Approximate values from a learned model for known or invented materials (not first-principles results).

Q: What does ML-r2SCAN give for Zr₃B₂C₆N₁₄ (space group Pbcn) (at 300 K)?
A: The thermal-conductivity-weighted median phonon group velocity is 2.64 km/s.